These calculated values have been blurred a little, so none is exact

compound, space group, case, method, remark, result
monoclinic hafnium dioxide, -, Mg_Hf-C_O pair, approximate HSE, -, (0/2-) CTL above the VBM 4.53 eV
HfZrO4, Pc, "Mg on Hf's site next to Sr on Hf's site, an ordered alloy", approximate HSE, the host may rearrange around Mg_Hf–Sr_Hf(+2); the host may rearrange around Mg_Hf–Sr_Hf(+1), (2+/+) CTL above the VBM 0.6 eV
m-zirconium oxide, -, V_O-Sc_Zr pair, approximate HSE, -, (2+/+) CTL above the VBM 0.16 eV
sapphire (aluminium oxide), -, Y_Al-Cl_O pair, approximate HSE, the host may rearrange around Cl_O–Y_Al(-1), (+/-) CTL above the VBM 7.3 eV